Surrogate-model predictions

rutile SnO2 [P42/mnm], Be on Sn's site next to interstitial Be; ML-estimated HSE06; Eb ((Be_Sn-Be_i)^{•} formed from Be_Sn′ + Be_i^{••}, energy cost of separating the pair): 2.1 eV
β-Ga2O3 [C2/m], Si on Ga's site next to interstitial F; surrogate HSE06; Eb (Fermi level at the host's own trapped hole's level, energy cost of separating the pair): -0.37 eV
B4 ZnO, S_O-Fe_i complex; surrogate HSE06 (remark: shallow levels aren't counted); transition level ε(+3/+2) measured down from the CBM: 2.19 eV
zircon-type HfSiO4, Al_Si-Ta_Si complex; surrogate HSE06 (remark: shallow levels aren't counted); transition level ε(+1/0) measured from the VBM: 0.42 eV
α-Al2O3 [R-3c, #167], Fe_Al-Hf_Al complex; ML-estimated HSE06 (remark: shallow levels aren't counted); transition level ε(-2/-3) measured from the VBM: 7.88 eV
zircon (ZrSiO4), Re_Zr-Y_Si complex; surrogate HSE06 (remark: shallow levels aren't counted); transition level ε(+2/+1) measured from the VBM: 2.33 eV
monoclinic HfO2 [P2_1/c, #14], Lu_Hf-N_i complex; ML-estimated HSE06; Eb ((Lu_Hf-N_i)′′ formed from Lu_Hf′ + N_i′, energy cost of separating the pair): -0.07 eV
bixbyite In2O3, Hf_In-Se_O complex; ML-estimated HSE06; Eb (Fermi energy at mid-gap, energy cost of separating the pair): -0.19 eV
GaN [P63mc], O migration by the interstitial mechanism, wurtzite, charge -2; surrogate r2SCAN; migration barrier: 1.43 eV
rock-salt MgO [Fm-3m, #225], magnesium-vacancy-assisted migration of magnesium-site yttrium, charge state -1; estimated r2SCAN; migration barrier: 2.79 eV
hexagonal BN, C_N-Sc_B complex; ML-predicted HSE06; Eb ((C_N-Sc_B)^{×} formed from C_N^{×} + Sc_B^{×}, energy cost of separating the pair): 0.22 eV
wurtzite AlN, Ca_Al-I_N complex; ML-predicted HSE06; Eb (neutral defects, energy cost of separating the pair): 4.33 eV
diamond cubic Si [Fd-3m], Pd on Si's site next to Te on Si's site; ML-estimated HSE06; Eb ((Pd_Si-Te_Si)^{×} formed from Pd_Si′ + Te_Si^{•}, energy cost of separating the pair): 1.5 eV
rhombohedral LaAlO3, Na_Al-W_La complex; ML-predicted HSE06; Eb ((Na_Al-W_La)^{•} formed from Na_Al′′ + W_La^{•••}, energy cost of separating the pair): 1.53 eV
sinoite (Si2N2O), Cd_Si-Cd_Si complex; surrogate HSE06 (remark: shallow levels aren't counted); transition level ε(-1/-2) measured from the VBM: 2.02 eV
zinc-blende InP, Mo_In-Ta_In complex; surrogate HSE06; Eb ((Mo_In-Ta_In)^{×} formed from Mo_In^{×} + Ta_In^{×}, energy cost of separating the pair): 0.47 eV
hexagonal La2O3, Zn_La-O_i complex; estimated HSE06 (remark: shallow levels aren't counted); transition level ε(0/-1) measured from the VBM: 1.15 eV
HfZrO4 [Pc, #7], La_Zr-Ti_Zr complex, compositionally ordered alloy; estimated HSE06; Eb ((La_Zr-Ti_Zr)′′ formed from La_Zr′ + Ti_Zr′, energy cost of separating the pair): -0.03 eV
4H-SiC [P6_3mc, #186], tantalum diffusing interstitially, charge state +5; ML-HSE06; migration barrier: 2.38 eV
α-quartz SiO2 [P3_221, #154], Nb_Si-S_O complex; ML-estimated HSE06 (remark: shallow levels aren't counted); transition level ε(+3/+2) measured from the VBM: 0.34 eV
tetragonal SrTiO3 [I4/mcm], W on Sr's site next to interstitial H; ML-predicted HSE06; Eb ((W_Sr-H_i)^{••••} formed from W_Sr^{•••} + H_i^{•}, energy cost of separating the pair): 0.28 eV
monoclinic ZrO2 [P2_1/c, #14], F_O-N_i complex; ML-predicted HSE06; Eb (neutral defects, energy cost of separating the pair): 3 eV
AlAs [F-43m], C migration by the vacancy mechanism, zinc-blende, on As's site, paired with a vacancy of As, charge 0; ML-predicted r2SCAN; migration barrier: 2.54 eV
beta-Si3N4 [P6_3/m, #176], C_Si-Mn_i complex; estimated HSE06; Eb ((C_Si-Mn_i)^{•} formed from C_Si^{×} + Mn_i^{•}, energy cost of separating the pair): 1.88 eV
zinc-blende ZnSe [F-43m, #216], fluorine diffusing interstitially, charge state +1; ML-predicted r2SCAN; migration barrier: 0.98 eV
diamond-cubic C [Fd-3m, #227], ruthenium diffusing interstitially, charge state +2; ML-predicted r2SCAN; migration barrier: 3.28 eV
alpha-quartz GeO2 [P3_121, #152], F_O-Na_Ge complex; surrogate HSE06 (remark: shallow levels aren't counted); transition level ε(+2/+1) measured from the VBM: 0.65 eV
rock-salt TiC [Fm-3m, #225], carbon-vacancy-assisted migration of carbon-site phosphorus; ML-r2SCAN; migration barrier: 4.37 eV
2H-MoS2 [P6_3/mmc, #194], Ge_Mo-W_Mo complex; estimated HSE06; Eb ((Ge_Mo-W_Mo)^{×} formed from Ge_Mo^{×} + W_Mo^{×}, energy cost of separating the pair): -0.19 eV
CuAu-type InGaAs2, Sn_Ga-V_In complex, compositionally ordered alloy; surrogate HSE06; Eb ((Sn_Ga-V_In)′′ formed from Sn_Ga^{•} + V_In′′ + e⁻, energy cost of separating the pair): 0.79 eV
InGaZnO4 [P2/m, #10], Zn_Ga-N_i complex, compositionally ordered alloy; ML-predicted HSE06 (remark: shallow levels aren't counted); transition level ε(+1/0) measured down from the CBM: 1.26 eV
zinc-blende GaAs [F-43m, #216], Nb_Ga-Si_As complex; surrogate HSE06 (remark: shallow levels aren't counted); transition level ε(+1/0) measured from the VBM: 0.8 eV